{"formula": "monoclinic KNaMnS2", "sg": "Cm", "xc": "ML-r2SCAN+U and HSE06", "static k value": 8}
{"formula": "cubic Be3ZnTe4", "sg": "P-43m", "xc": "ML-HSEsol", "static k value": 8}
{"formula": "hexagonal BiPO4", "sg": "P6/mmm", "xc": "ML-r²SCAN", "static k value": 39}
{"formula": "orthorhombic AcGaO3", "sg": "Pnma", "xc": "ML-r2SCAN+U, with HSE06's ε∞", "static k value": 26}
{"formula": "orthorhombic LiBaLaS3", "sg": "Pnma", "xc": "ML-r2SCAN+rVV10 and HSE06", "static k value": 14}
{"formula": "monoclinic KPr2YGeI6O22", "sg": "C2", "xc": "ML-r²SCAN", "static k value": 12}
{"formula": "triclinic V2P4S13", "sg": "P-1", "xc": "ML-r2SCAN+rVV10 and HSE06", "static k value": 7}
{"formula": "Sr2GeSe4", "sg": "Ama2", "xc": "ML-r2SCAN and r2SCAN+rVV10", "static k value": 11}
{"formula": "monoclinic Ba2TiOF6", "sg": "C2/m", "xc": "ML-r2SCAN+U+rVV10 and HSE06", "static k value": 11}
{"formula": "orthorhombic ordered Hf0.5Ti0.5O2", "sg": "P212121", "xc": "ML-HSE06", "static k value": 45}
{"formula": "triclinic AgBPt2Se4", "sg": "P-1", "xc": "ML-r2SCAN and r2SCAN+rVV10", "static k value": 13}
{"formula": "monoclinic SiSe3", "sg": "Cc", "xc": "ML-r2SCAN and r2SCAN+rVV10", "static k value": 7}
{"formula": "monoclinic CuNiHOF4", "sg": "C2/c", "xc": "ML-r2SCAN+U and HSE06", "static k value": 5.7}
{"formula": "monoclinic MnAlZrO5", "sg": "P21/c", "xc": "ML-r2SCAN+U and HSE06", "static k value": 14}
{"formula": "orthorhombic CaFe2ZrN4", "sg": "Pca21", "xc": "ML-r²SCAN", "static k value": 22}
{"formula": "Ba4CoTe5", "sg": "I4", "xc": "ML-r2SCAN and r2SCAN+rVV10", "static k value": 15}
{"formula": "Ba2In2O5", "sg": "P6322", "xc": "ML-r2SCAN+U, with HSE06's ε∞", "static k value": 16}
{"formula": "orthorhombic MgY2O4", "sg": "Cmcm", "xc": "ML-r²SCAN", "static k value": 27}
{"formula": "triclinic Li2CoW2O8", "sg": "P-1", "xc": "ML-r2SCAN+U and HSE06", "static k value": 14}
{"formula": "cubic BaRa3Te4", "sg": "Pm-3m", "xc": "ML-r2SCAN and r2SCAN+rVV10", "static k value": 12}
{"formula": "monoclinic Ca2LaGa3HfSi2O14", "sg": "C2", "xc": "ML-HSE06", "static k value": 18}
{"formula": "tetragonal Nb2RuPtSn2", "sg": "I-42d", "xc": "ML-r²SCAN", "static k value": 33}
{"formula": "triclinic NaBaSb3O6N3H3", "sg": "P-1", "xc": "ML-r²SCAN", "static k value": 10}
{"formula": "Tl3ScTe3S", "sg": "R3m", "xc": "ML-r²SCAN", "static k value": 29}
{"formula": "CeVO4", "sg": "P21/c", "xc": "ML-r2SCAN+U and HSE06", "static k value": 18}
{"formula": "triclinic Y6Si10O29", "sg": "P-1", "xc": "ML-r²SCAN", "static k value": 9}
{"formula": "triclinic RePCl9", "sg": "P-1", "xc": "ML-r2SCAN and r2SCAN+rVV10", "static k value": 4.7}
{"formula": "orthorhombic Ba2TmGaSe5", "sg": "Cmc21", "xc": "ML-r²SCAN", "static k value": 13}
{"formula": "triclinic BNbO4", "sg": "P-1", "xc": "ML-r²SCAN", "static k value": 14}
{"formula": "triclinic NaSrSb", "sg": "P1", "xc": "ML-r2SCAN and r2SCAN+rVV10", "static k value": 15}
{"formula": "monoclinic Ba2GdCl7", "sg": "P21/c", "xc": "ML-r2SCAN+rVV10 and HSE06", "static k value": 9}
{"formula": "orthorhombic Ba2SeBiP", "sg": "Cmc21", "xc": "ML-r2SCAN and r2SCAN+rVV10", "static k value": 17}